Machine-learning estimates, not calculations

Within estimated HSE06, the complex formed by a substitutional phosphorus impurity at the gallium site and a substitutional phosphorus impurity at the gallium site in InGaZnO4 (P2/m) (ordered alloy) is found to have a complex binding energy for (P_Ga–P_Ga)^2+ formed from P_Ga^0 + P_Ga^2+ (positive = bound) of 0.82 eV.
Vacancy-assisted diffusion of substitutional tellurium on oxygen sites in α-quartz GeO2 (P3_121) (doubly positive) was studied in surrogate HSE06, where its migration barrier equals 3.15 eV.
Te on N's site next to interstitial Cr in wurtzite AlN (P63mc) was studied in ML-HSE06, where its complex binding energy for (Te_N–Cr_i)^2+ formed from Te_N^+ + Cr_i^+ (positive = bound) equals -0.18 eV.
Mg on B's site next to a vacancy of B in BN (F-43m) was studied in ML-estimated HSE06 (remark: shallow levels aren't counted), where its (2−/3−) charge transition level below the CBM equals 2.18 eV.
Within ML-r2SCAN, B migration by the interstitial mechanism in HfO2 (P21/c) (monoclinic, charge -1) is found to have a migration barrier of 1.76 eV.
The complex formed by a substitutional magnesium impurity at the titanium site and interstitial lithium in anatase TiO2 (I4_1/amd) was studied in ML-predicted HSE06, where its complex binding energy for neutral defects (positive = bound) equals 2.6 eV.
Within estimated HSE06, the complex formed by a substitutional strontium impurity at the gallium site and interstitial iron in monoclinic Ga2O3 (remark: shallow levels aren't counted) is found to have an acceptor ionization energy (0/−) of 4.05 eV.
The complex formed by a substitutional scandium impurity at the aluminum site and a substitutional tellurium impurity at the oxygen site in alpha-Al2O3 was studied in ML-predicted HSE06, where its complex binding energy for (Sc_Al–Te_O)^3+ formed from Sc_Al^0 + Te_O^3+ (positive = bound) equals 0.89 eV.